| compound | method | remark | result |
|---|---|---|---|
| In0.8125Al0.1875As0.5625P0.4375/In0.625Ga0.375As0.5P0.5 on GaAs(001) | ML-HSE06 with spin–orbit coupling | this method failed a lab check | CBO (In₀.₆₂₅Ga₀.₃₇₅As₀.₅P₀.₅ relative to In₀.₈₁₂₅Al₀.₁₈₇₅As₀.₅₆₂₅P₀.₄₃₇₅) -0.1 eV |
| Al₀.₃₁₂₅Ga₀.₆₈₇₅As₀.₇₅P₀.₂₅–AlAs₀.₈₁₂₅P₀.₁₈₇₅ heterointerface, strained to Si (110) | ML-HSE06 with spin–orbit coupling | this method failed a lab check | CBO (AlAs₀.₈₁₂₅P₀.₁₈₇₅ relative to Al₀.₃₁₂₅Ga₀.₆₈₇₅As₀.₇₅P₀.₂₅) -0.4 eV |
| In₀.₈₁₂₅Al₀.₁₈₇₅As₀.₅P₀.₅–Hg₀.₆₈₇₅Mg₀.₃₁₂₅S heterointerface, strained to InP (110) | ML-HSE06 with spin–orbit coupling | this method failed a lab check | CBO (Hg₀.₆₈₇₅Mg₀.₃₁₂₅S relative to In₀.₈₁₂₅Al₀.₁₈₇₅As₀.₅P₀.₅) -0.7 eV |
| In₀.₀₆₂₅Al₀.₉₃₇₅As₀.₅₆₂₅P₀.₄₃₇₅–Al₀.₈₁₂₅Ga₀.₁₈₇₅As₀.₅₆₂₅P₀.₄₃₇₅ heterointerface, strained to GaAs (001) | ML-HSE06 with spin–orbit coupling | this method failed a lab check | CBO (Al₀.₈₁₂₅Ga₀.₁₈₇₅As₀.₅₆₂₅P₀.₄₃₇₅ relative to In₀.₀₆₂₅Al₀.₉₃₇₅As₀.₅₆₂₅P₀.₄₃₇₅) 0.0 eV |
| InAs/AlAs0.0625P0.9375 on Si0.25Ge0.75(001) | ML-HSE06 with spin–orbit coupling | this method failed a lab check | CBO (AlAs₀.₀₆₂₅P₀.₉₃₇₅ relative to InAs) 0.3 eV |
| Si₀.₈₄₃₇₅Ge₀.₁₅₆₂₅–In₀.₆₈₇₅Al₀.₃₁₂₅P heterointerface, strained to Si (110) | ML-HSE06 with spin–orbit coupling | this method failed a lab check | CBO (In₀.₆₈₇₅Al₀.₃₁₂₅P relative to Si₀.₈₄₃₇₅Ge₀.₁₅₆₂₅) 0.1 eV |
| ZnSe0.8125Te0.1875/Zn0.25Mg0.75S on GaSb(001) | ML-HSE06 with spin–orbit coupling | this method failed a lab check | CBO (Zn₀.₂₅Mg₀.₇₅S relative to ZnSe₀.₈₁₂₅Te₀.₁₈₇₅) 0.5 eV |
| Ge–Al₀.₅Ga₀.₅As heterointerface, strained to In₀.₂₅Al₀.₂₅Ga₀.₅As₀.₃₁₂₅P₀.₆₈₇₅ (001) | ML-HSE06 with spin–orbit coupling | this method failed a lab check | CBO (Al₀.₅Ga₀.₅As relative to Ge) 0.2 eV |
| In₀.₃₁₂₅Al₀.₆₈₇₅Sb–AlAs₀.₁₈₇₅Sb₀.₈₁₂₅ heterointerface, strained to InAs (110) | ML-HSE06 with spin–orbit coupling | this method failed a lab check | CBO (AlAs₀.₁₈₇₅Sb₀.₈₁₂₅ relative to In₀.₃₁₂₅Al₀.₆₈₇₅Sb) 0.1 eV |
| ZnS₀.₈₁₂₅Te₀.₁₈₇₅–Hg₀.₂₅Mg₀.₇₅S heterointerface, strained to GaAs (110) | ML-HSE06 with spin–orbit coupling | this method failed a lab check | CBO (Hg₀.₂₅Mg₀.₇₅S relative to ZnS₀.₈₁₂₅Te₀.₁₈₇₅) -0.3 eV |
| Si0.71875Ge0.28125/Hg0.0625Mg0.9375S0.5625Se0.4375 on Si0.5Ge0.5(001) | ML-HSE06 with spin–orbit coupling | this method failed a lab check | CBO (Hg₀.₀₆₂₅Mg₀.₉₃₇₅S₀.₅₆₂₅Se₀.₄₃₇₅ relative to Si₀.₇₁₈₇₅Ge₀.₂₈₁₂₅) 0.3 eV |
| AlAs₀.₈₁₂₅Sb₀.₁₈₇₅–Cd₀.₄₃₇₅Mg₀.₅₆₂₅S₀.₆₂₅Se₀.₃₇₅ heterointerface, strained to InAs (001) | ML-HSE06 with spin–orbit coupling | this method failed a lab check | CBO (Cd₀.₄₃₇₅Mg₀.₅₆₂₅S₀.₆₂₅Se₀.₃₇₅ relative to AlAs₀.₈₁₂₅Sb₀.₁₈₇₅) -0.2 eV |
| GaP0.5Sb0.5/In0.0625Al0.1875Ga0.75As0.25Sb0.75 on In0.3125Ga0.6875As(001) | ML-HSE06 with spin–orbit coupling | this method failed a lab check | CBO (In₀.₀₆₂₅Al₀.₁₈₇₅Ga₀.₇₅As₀.₂₅Sb₀.₇₅ relative to GaP₀.₅Sb₀.₅) 0.0 eV |
| In₀.₉₃₇₅Ga₀.₀₆₂₅As–In₀.₅₆₂₅Al₀.₄₃₇₅As heterointerface, strained to In₀.₃₇₅Ga₀.₆₂₅As (001) | ML-HSE06 with spin–orbit coupling | this method failed a lab check | CBO (In₀.₅₆₂₅Al₀.₄₃₇₅As relative to In₀.₉₃₇₅Ga₀.₀₆₂₅As) 0.6 eV |
| In0.375Ga0.625P0.5Sb0.5/In0.25Al0.75As on AlAs0.5625Sb0.4375(001) | ML-HSE06 with spin–orbit coupling | this method failed a lab check | CBO (In₀.₂₅Al₀.₇₅As relative to In₀.₃₇₅Ga₀.₆₂₅P₀.₅Sb₀.₅) 0.2 eV |
| Al₀.₆₈₇₅Ga₀.₃₁₂₅As–Si heterointerface, strained to GaAs (001) | ML-HSE06 with spin–orbit coupling | this method failed a lab check | CBO (Si relative to Al₀.₆₈₇₅Ga₀.₃₁₂₅As) -0.8 eV |
| In0.1875Ga0.8125Sb/Al0.5Ga0.5As0.0625Sb0.9375 on AlAs0.1875Sb0.8125(110) | ML-HSE06 with spin–orbit coupling | this method failed a lab check | CBO (Al₀.₅Ga₀.₅As₀.₀₆₂₅Sb₀.₉₃₇₅ relative to In₀.₁₈₇₅Ga₀.₈₁₂₅Sb) 0.3 eV |
| In0.625Ga0.375As0.9375Sb0.0625/In0.8125Ga0.1875As0.5P0.5 on InP(001) | ML-HSE06 with spin–orbit coupling | this method failed a lab check | CBO (In₀.₈₁₂₅Ga₀.₁₈₇₅As₀.₅P₀.₅ relative to In₀.₆₂₅Ga₀.₃₇₅As₀.₉₃₇₅Sb₀.₀₆₂₅) 0.2 eV |
| Zn₀.₁₈₇₅Cd₀.₃₁₂₅Mg₀.₅S–Ge₀.₉₀₆₂₅Sn₀.₀₉₃₇₅ heterointerface, strained to Si (001) | ML-HSE06 with spin–orbit coupling | this method failed a lab check | CBO (Ge₀.₉₀₆₂₅Sn₀.₀₉₃₇₅ relative to Zn₀.₁₈₇₅Cd₀.₃₁₂₅Mg₀.₅S) -0.1 eV |
| Al0.1875Ga0.8125As/Si0.03125Ge0.96875 on Ge(001) | ML-HSE06 with spin–orbit coupling | this method failed a lab check | CBO (Si₀.₀₃₁₂₅Ge₀.₉₆₈₇₅ relative to Al₀.₁₈₇₅Ga₀.₈₁₂₅As) -0.1 eV |
| Al₀.₁₈₇₅Ga₀.₈₁₂₅As–ZnSe₀.₃₇₅Te₀.₆₂₅ heterointerface, strained to GaAs (001) | ML-HSE06 with spin–orbit coupling | this method failed a lab check | CBO (ZnSe₀.₃₇₅Te₀.₆₂₅ relative to Al₀.₁₈₇₅Ga₀.₈₁₂₅As) 0.4 eV |
| In₀.₃₁₂₅Al₀.₆₈₇₅As–GaAs₀.₇₅Sb₀.₂₅ heterointerface, strained to GaAs (001) | ML-HSE06 with spin–orbit coupling | this method failed a lab check | CBO (GaAs₀.₇₅Sb₀.₂₅ relative to In₀.₃₁₂₅Al₀.₆₈₇₅As) -0.2 eV |
| Al₀.₀₆₂₅Ga₀.₉₃₇₅As₀.₅₆₂₅Sb₀.₄₃₇₅–ZnTe heterointerface, strained to GaSb (001) | ML-HSE06 with spin–orbit coupling | this method failed a lab check | CBO (ZnTe relative to Al₀.₀₆₂₅Ga₀.₉₃₇₅As₀.₅₆₂₅Sb₀.₄₃₇₅) 1.0 eV |
| GaAs–Al₀.₆₂₅Ga₀.₃₇₅As₀.₇₅Sb₀.₂₅ heterointerface, strained to InP (001) | ML-HSE06 with spin–orbit coupling | this method failed a lab check | CBO (Al₀.₆₂₅Ga₀.₃₇₅As₀.₇₅Sb₀.₂₅ relative to GaAs) 0.6 eV |